# Estimates from a network trained on simulations for real and hypothetical materials

ML-r2SCAN gives the (10-12) face of Ni₂BaSe₆ [P-31m, trigonal] a work function of 4.96 eV.
ML-r2SCAN+rVV10 predicts that P4/nmm barium hydride iodide (001) covered by Fm-3m yttrium monoselenide (100) (remark: this method failed a lab check) has a work of separation of 0.33 J/m².
ML-r2SCAN predicts that a dilute Ca solute in Ti [P63/mmc] has a heat of solution from its element of 2.17 eV.
ML-r2SCAN+rVV10 with HSE06 band edges predicts that R-3m AgScO₂(0001) with a R-3m copper aluminum oxide (11-20) overlayer, fit 3 has a valence offset (film less substrate) of -1.00 eV.
ML-r2SCAN gives AuYN₂ [R-3m, rhombohedral] a bulk modulus of 141 GPa.
ML-r2SCAN with HSE06's shift predicts that Hf₂₅.₈Y₉.₁O₆₅.₂ glass (remark: a learned potential made the glass; this method failed a lab check) has a predicted Tauc gap of 5.50 eV.
ML-BEEF-vdW, on RPBE's structures predicts that the (11-1) face of aluminum tantalate (AlTaO₄) [P2/c, monoclinic] has an adsorption energy of OH by BEEF-vdW of 1.28 eV.
ML-r2SCAN+rVV10 gives Fm-3m LaH2(111) on Im-3m V(110) (remark: this method failed a lab check) a work of separation of 2.45 J/m².
ML-HSE06 with spin–orbit coupling predicts that In0.875Ga0.125As/In0.3125Ga0.6875Sb on GaSb(001) (remark: this method failed a lab check) has an electron barrier from the first layer into the second of 0.78 eV.
ML-r2SCAN predicts that Pb₂₂.₆Ta₁₅.₇O₆₁.₈ glass (remark: a learned potential made the glass) has a static dielectric constant of 22.0.
ML-r2SCAN predicts that Zn₃Pd₂Hf [P6/mmm, hexagonal] has a bulk modulus of 149 GPa.
ML-r2SCAN gives Au₆Cu₃Fe₄Zn₁₂Mn₂ [Cm, monoclinic] a plasma frequency of 4.43 eV.